Machine-learning estimates, not calculations

| Crystal | Functional | Remark | Work of separation (WoS) [J/m2] |
|---|---|---|---|
| Fd-3m NdMg2(111)/P-3m1 Sc2C(0001) junction | estimated r²SCAN+rVV10 | - | 2 |
| P-3m1 Sb2Te(0001) on Fm-3m SnTe(111) | estimated r²SCAN+rVV10 | this method failed a lab check: work of separation | 0.5 |